Formula; Space group; Functional; Stiffness coefficient c44 [GPa]
NiP2O6; P-1; ML-r2SCAN+U; 46.7